{"formula": "Co1 In1 Pd5", "sg": "P4/mmm, No. 123", "case": "In_Pd–Pd_In double antisite, charge: 0", "xc": "ML-r²SCAN", "site-exchange energy for two neighboring atoms [eV]": 0.78}
{"formula": "Bi1 C3 In1 Sb6 Zr2", "sg": "P-43m, No. 215", "case": "Bi_Zr–Zr_Bi double antisite, charge: 0", "xc": "ML-r²SCAN", "site-exchange energy for two neighboring atoms [eV]": 2.64}
{"formula": "C2 Ga1 P1 V4", "sg": "P-6m2, No. 187", "case": "Ga_C–C_Ga double antisite, charge: 0", "xc": "ML-r²SCAN", "site-exchange energy for two neighboring atoms [eV]": 3.67}
{"formula": "Ga2 Ge1 Mg1 N4", "sg": "I-42m, No. 121", "case": "Ga_Mg–Mg_Ga double antisite, charge: 0", "xc": "ML-r²SCAN", "site-exchange energy for two neighboring atoms [eV]": 0.47}
{"formula": "Hg1 Se4 Y2", "sg": "Fd-3m, No. 227", "case": "Y_Hg–Hg_Y double antisite, charge: 0", "xc": "ML-r²SCAN+rVV10", "site-exchange energy for two neighboring atoms [eV]": 1.50}
{"formula": "MgRuF6", "sg": "R-3", "case": "Mg and Ru on each other's sites, charge: 0", "xc": "ML-r²SCAN", "site-exchange energy for two neighboring atoms [eV]": 2.45}
{"formula": "Mn1 Sn12", "sg": "Im-3, No. 204", "case": "Sn_Mn–Mn_Sn double antisite, charge: 0", "xc": "ML-r²SCAN", "site-exchange energy for two neighboring atoms [eV]": 1.29}
{"formula": "Al1 Nb1 O3", "sg": "C2/m, No. 12", "case": "Nb_Al–Al_Nb double antisite, charge: 0", "xc": "ML-r²SCAN+U", "site-exchange energy for two neighboring atoms [eV]": 2.67}
{"formula": "Cu2 Ga1 Pt8", "sg": "C2/m, No. 12", "case": "Pt_Ga–Ga_Pt double antisite, charge: 0", "xc": "ML-r²SCAN", "site-exchange energy for two neighboring atoms [eV]": 0.15}
{"formula": "Fe3 Ga1 Ge2", "sg": "P6/mmm, No. 191", "case": "Fe_Ga–Ga_Fe double antisite, charge: 0", "xc": "ML-r²SCAN", "site-exchange energy for two neighboring atoms [eV]": 2.08}
{"formula": "(H3O)2MgHf2(SO4)6·2H2O", "sg": "P1, No. 1", "case": "Mg_Hf–Hf_Mg double antisite, charge: 0", "xc": "ML-r²SCAN+rVV10", "site-exchange energy for two neighboring atoms [eV]": 0.77}
{"formula": "Ga3 Ge2 O14 Sb1 Sr3", "sg": "P321, No. 150", "case": "Ga_Ge–Ge_Ga double antisite, charge: 0", "xc": "ML-r²SCAN", "site-exchange energy for two neighboring atoms [eV]": 0.84}
{"formula": "Co1 P1 Zr1", "sg": "Pnma, No. 62", "case": "Co_Zr–Zr_Co double antisite, charge: 0", "xc": "ML-r²SCAN", "site-exchange energy for two neighboring atoms [eV]": 4.45}
{"formula": "Ba4 Ga5 Sn1 Sr1", "sg": "P-6m2, No. 187", "case": "Sn_Sr–Sr_Sn double antisite, charge: 0", "xc": "ML-r²SCAN", "site-exchange energy for two neighboring atoms [eV]": 2.83}
{"formula": "Al3 O6 Y1", "sg": "Ia-3, No. 206", "case": "Al_Y–Y_Al double antisite, charge: 0", "xc": "ML-r²SCAN", "site-exchange energy for two neighboring atoms [eV]": 0.36}
{"formula": "Ba2Ir4Ga3Al", "sg": "P-4m2", "case": "Al and Ga on each other's sites, charge: 0", "xc": "ML-r²SCAN", "site-exchange energy for two neighboring atoms [eV]": -0.08}